# Neural-network predictions for real and hypothetical materials

- BaInCl3 in Pnma, No. 62: ML-r2SCAN+rVV10 Young's modulus 23.9 GPa
- La2Ir3PdAs4 in P-4m2, No. 115: ML-DFT (r2SCAN) mean atomic volume 19.0 Å3/atom
- La2Au4ZnSi3 in Cmmm: ML-DFT (r2SCAN) solar absorptivity of the opaque material 43.2 %
- Dy2Co3Ga9 in Cmcm, No. 63: ML-DFT (r2SCAN) Fermi-level density of states g(EF) in the presence of SOC 0.367 per eV per atom
- Zr6Pd2Au in I4/mmm, No. 139: ML-DFT (r2SCAN) imaginary dielectric function ε2 (interband only) at 0.5 eV 60
- As4P2W3O24 in P-3m1, No. 164, absolute temperature 300 K: ML-DFT (r2SCAN) frequency at 50% cumulative lattice thermal conductivity 54.4 cm-1
- Hf2Ni9Al in P4/mmm, No. 123: ML-DFT (r2SCAN) mean atomic volume 12.1 Å3/atom
- Sr2HfSe3S in Immm: ML-r2SCAN+rVV10 and r2SCAN intensity of the strongest infrared line 941 km/mol
- Ca2CdMoO6 in P4/mmm, No. 123: ML-r2SCAN+U energy of the lowest non-ferromagnetic order relative to the ferromagnetic state -7 meV per magnetic atom
- Fe4Mn8TlSi3 in R-3m, No. 166: ML-DFT (r2SCAN) compressional wave velocity 5.01 km s⁻¹
- La2Co2Br in P-6m2, No. 187: ML-DFT (r2SCAN) Poisson coefficient 0.314
- BaMg2As2 in P-3m1, No. 164: ML-r2SCAN+rVV10 compressional wave velocity 4.88 km s⁻¹
- C8F10O3 in P-1, No. 2: ML-r2SCAN+rVV10 shifted to the HSE06 gap optical anisotropy Δn (589 nm) 0.30
- Nb3Co24Pt4Au2 in C2/m, No. 12: ML-DFT (r2SCAN) plasma frequency along the direction where it is highest 3.67 eV
- Y5Sc4Al4 in C2/m: ML-DFT (r2SCAN) C12 45 GPa
- orthorhombic BaTiO3 (010) grown on tetragonal CuGaS2 (110): ML-r2SCAN+rVV10 with HSE06 band edges conduction band lineup (BaTiO3 measured from CuGaS2) -1.38 eV
- silicon carbide in P63mc, No. 186, substitutional Rh impurity at the Si site: ML-r2SCAN, against HSE06's band edges distance of the deepest charge transition level from the closer band edge 1.30 eV
- ThMn2Ge2 in I4/mmm: ML-DFT (r2SCAN) reflectivity (650 nm) 51.0 %
- GaAl4Sb5 in Imm2, No. 44, substitutional Fe impurity at the Ga site, growth conditions giving the lowest defect formation energy: ML-r2SCAN+rVV10 with HSE06 band edges (remark: further charges may be stable) defect formation energy of the -1 charge state for EF at the valence band edge 2.00 eV
- HfO(SO4) in Cccm: ML-r2SCAN shifted to the HSE06 gap RI (long-wavelength limit) 1.71
- non-crystalline Si0.42H0.34N0.24 (mass density 2.417 g cm⁻³): ML-r2SCAN+rVV10 (remark: a learned potential made the glass) mean bond distance 1.914 angstrom
- Nd4W7Ge6 in C2/m, No. 12: ML-DFT (r2SCAN) B/G 1.70
- Ca6TeS5 in C2/m, No. 12: ML-r2SCAN+rVV10 shifted to the HSE06 gap direct absorption onset at α = 10 μm⁻¹ 3.94 eV
- Pd-terminated PdCoO2 (0001) with a Zn (0001) overlayer: ML-r2SCAN+rVV10 (remark: this method failed a lab check) Wad (capped at 2γ_metal) 1.21 J/m2
- GaRh7 in Fm-3m, No. 225: ML-DFT (r2SCAN) density of states at the Fermi energy 0.92 per eV per atom
- GaMn2Sb in I-42d: ML-r2SCAN+rVV10 B/G 2.08
- Rb3Mg2P5O16 in P2/c, No. 13: ML-r2SCAN shifted to the HSE06 gap direct absorption onset at α = 10 μm⁻¹ 9.10 eV
- BaAl6Au in P4/mmm, No. 123: ML-DFT (r2SCAN) Poisson coefficient 0.239
- Sr2Ir4GeSi3 in P-4m2: ML-DFT (r2SCAN) density of states at the Fermi energy 0.427 per eV per atom
- La2Zn4Ga3Si in P-4m2: ML-DFT (r2SCAN) imaginary dielectric function ε2 (interband only) at 1.25 eV 28.1
- Li3Hf2AgF12 in P21/c, No. 14: ML-DFT (r2SCAN) universal anisotropic index 0.77
- BaHfAlNi in P-3m1: ML-DFT (r2SCAN) predicted Eg^SOC 0.00 eV